C₁₄H₁₃I₅OCd (P1̄, #2); ML-r2SCAN+rVV10; effective mass of holes 3 m₀
HfI2 (P63/mmc); ML-r2SCAN+rVV10; effective mass of holes 0.8 m₀
CaPuI₆ (C2/m, #12); ML-r2SCAN+rVV10; effective mass of holes 1.6 m₀
C12H14Cl4Ge2Pt (P-1); ML-r2SCAN+rVV10; effective mass of holes 8 m₀
YNb3(VO4)6 (R3); ML-r2SCAN; effective mass of holes 9 m₀
Ta₃CdCo₂O₁₂ (Fmmm, #69); ML-r2SCAN+U; effective mass of holes 2.1 m₀
Tl₂BaSnTe₄ (I4̄2m, #121); ML-r2SCAN+rVV10; effective mass of holes 0.4 m₀
Rb₂GeSe₃ (P2₁/c, #14); ML-r2SCAN+rVV10, without spin-orbit coupling, averaged at 300 K, over all directions; average hole effective mass 3 m₀
SrTmF5 (P-6m2); ML-r2SCAN; effective mass of holes 5 m₀
Y₃ScCu₁₂O₂₄ (P1̄, #2); ML-r2SCAN, without spin-orbit coupling, averaged at 300 K, over all directions; average hole effective mass 6 m₀
C₁₂H₁₂O₆P₂Pb (C2/c, #15); ML-r2SCAN+rVV10; effective mass of holes 6 m₀
RaSeO₃ (P2₁/m, #11); ML-r2SCAN; effective mass of holes 2.5 m₀
Rb₂RhO₃ (Cmcm, #63); ML-r2SCAN+rVV10; effective mass of holes 12 m₀
MgCdTeSe (R3m); ML-r2SCAN+rVV10; effective mass of holes 0.6 m₀
Ba₈CoFe₃Si₈O₃₂ (P4, #75); ML-r2SCAN+U; effective mass of holes 8 m₀
YScO₃ (yttrium scandate) (P6₃/mmc, #194); ML-r2SCAN; effective mass of holes 1.5 m₀
Ca₃CoO₆ (C2, #5); ML-r2SCAN+U; effective mass of holes 6 m₀
Ga₁₂O₁₇ (C2/m, #12); ML-r2SCAN; effective mass of holes 4 m₀
Ca₃NpO₆ (R3̄, #148); ML-r2SCAN; effective mass of holes 25 m₀
Na₃P (sodium phosphide) (Fm3̄m, #225); ML-r2SCAN; effective mass of holes 1.1 m₀
CaZn(AsO4)H (C2/c); ML-r2SCAN; effective mass of holes 4 m₀
KLiTlF₅ (C2/c, #15); ML-r2SCAN; effective mass of holes 8 m₀
Ba₂CaCuSb₂F₁₄ (P1̄, #2); ML-r2SCAN; effective mass of holes 18 m₀
Ca5Ta4O15 (P4/nbm); ML-r2SCAN; effective mass of holes 3 m₀